Machine-learning estimates, not calculations

## Pnma SrZrO3(010) on Pm-3m Mg3NF3(100)
surrogate r²SCAN+rVV10 results
work of separation W_sep: 2.56 J/m^2

## tetragonal LiOH(001) with a cubic Co3O4(100) overlayer
surrogate r²SCAN+rVV10 results
work of separation W_sep: 0.99 J/m^2

## AgMg(110) coating on wolframite-type ZnWO4(010)
surrogate r²SCAN+rVV10 results
remark: this method failed a lab check: a work of adhesion's change between two substrates
work of separation W_sep: 1.02 J/m^2

## hexagonal Mg(0001) with a cubic MgAu(111) overlayer
surrogate r²SCAN+rVV10 results
work of separation W_sep: 1.88 J/m^2

## Fm-3m Au(110) on I41/amd WB(112)
surrogate r²SCAN+rVV10 results
work of separation W_sep: 2.68 J/m^2

## cubic antiperovskite Na3OCl(110) with a skutterudite CoSb3(110) overlayer
surrogate r²SCAN+rVV10 results
work of separation W_sep: 1.19 J/m^2

## TiAl(101) on ZrO2(−111) (baddeleyite structure)
surrogate r²SCAN+rVV10 results
remark: this method failed a lab check: a work of adhesion's change between two substrates
work of separation W_sep: 1.62 J/m^2

## P63/mmc AuSn(10-11) on F-43m InAs(100)
surrogate r²SCAN+rVV10 results
remark: this method failed a lab check: work of separation
work of separation W_sep: 1.2 J/m^2

## Al(111) coating on sinoite-type Si2N2O(110)
surrogate r²SCAN+rVV10 results
remark: this method failed its lab check
work of separation W_sep: 1.68 J/m^2

## R3m BaTiO3(11-20) on P63mc GaN(11-20)
surrogate r²SCAN+rVV10 results
work of separation W_sep: 1.15 J/m^2

## trigonal ZrSe2(0001) with a tetragonal CuAl2(211) overlayer
surrogate r²SCAN+rVV10 results
remark: this method failed a lab check: work of separation
work of separation W_sep: 0.73 J/m^2

## tetragonal FePt(101) with a hexagonal Cr2AlC(0001) overlayer
surrogate r²SCAN+rVV10 results
work of separation W_sep: 5.15 J/m^2

## cubic SrPd2(100) with an orthorhombic ZrSi(010) overlayer
surrogate r²SCAN+rVV10 results
work of separation W_sep: 2.98 J/m^2

## F-43m ZnSe(110) on P4/nmm BaHfN2(001)
surrogate r²SCAN+rVV10 results
work of separation W_sep: 0.6 J/m^2

## cubic K2SnCl6(111) with a hexagonal YSF(0001) overlayer
surrogate r²SCAN+rVV10 results
work of separation W_sep: 0.37 J/m^2

## orthorhombic BaI2(001) with a tetragonal MgF2(100) overlayer
surrogate r²SCAN+rVV10 results
work of separation W_sep: 0.39 J/m^2

## hexagonal Hf(10-11) with a Fe2P-type Pd2Si(0001) overlayer
surrogate r²SCAN+rVV10 results
work of separation W_sep: 4.08 J/m^2

## orthorhombic Ag3Sn(001) with a tetragonal TiSb2(110) overlayer
surrogate r²SCAN+rVV10 results
work of separation W_sep: 1.8 J/m^2

## Ru(0001) on WO2(100) (tugarinovite structure)
surrogate r²SCAN+rVV10 results
remark: this method has passed no lab check, and failed one on pairs that react
work of separation W_sep: 2.36 J/m^2

## Cmcm LaRh(010) on Pm-3m CsPbCl3(100)
surrogate r²SCAN+rVV10 results
remark: this method failed a lab check: work of separation
work of separation W_sep: 1.11 J/m^2

## Fm-3m CoSi2(111) on Imma Ca3GeO(011)
surrogate r²SCAN+rVV10 results
remark: this method failed a lab check: work of separation
work of separation W_sep: 2.52 J/m^2

## Y(0001) coating on ruthenium diboride-type RuB2(110)
surrogate r²SCAN+rVV10 results
remark: this method has passed no lab check, and failed one on pairs that react
work of separation W_sep: 3.77 J/m^2

## cubic Mg2Si(111) with a cubic Ni3Ge(111) overlayer
surrogate r²SCAN+rVV10 results
remark: this method failed a lab check: work of separation
work of separation W_sep: 1.92 J/m^2

## tetragonal Mo2N(101) with a trigonal Ni2In3(01-11) overlayer
surrogate r²SCAN+rVV10 results
work of separation W_sep: 3.3 J/m^2

## I4/mmm WSi2(001) on I-42d ZnGeAs2(110)
surrogate r²SCAN+rVV10 results
remark: this method failed a lab check: work of separation
work of separation W_sep: 1.59 J/m^2

## orthorhombic InBr(010) with an orthorhombic IrGe(001) overlayer
surrogate r²SCAN+rVV10 results
remark: this method failed a lab check: work of separation
work of separation W_sep: 0.98 J/m^2

## tetragonal Hf3Te2(001) with a tetragonal Zr2Ni(101) overlayer
surrogate r²SCAN+rVV10 results
work of separation W_sep: 1.36 J/m^2

## body-centered cubic V(100) with a cubic NbC(100) overlayer
surrogate r²SCAN+rVV10 results
work of separation W_sep: 3.79 J/m^2

## cubic NbRuSb(100) with a B1 TbTe(100) overlayer
surrogate r²SCAN+rVV10 results
remark: this method failed a lab check: work of separation
work of separation W_sep: 1.69 J/m^2

## P63/mmc Nb4AlC3(0001) on P63mc GaN(10-10)
surrogate r²SCAN+rVV10 results
remark: this method failed a lab check: work of separation
work of separation W_sep: 3.58 J/m^2

## Al3Sc(111) coating on zircon-type ScPO4(100)
surrogate r²SCAN+rVV10 results
remark: this method failed a lab check: a work of adhesion's change between two substrates
work of separation W_sep: 0.67 J/m^2

## P-3m1 Co2AlSi2(0001) on P21/m HfSe3(10-1)
surrogate r²SCAN+rVV10 results
remark: this method failed a lab check: work of separation
work of separation W_sep: 1.02 J/m^2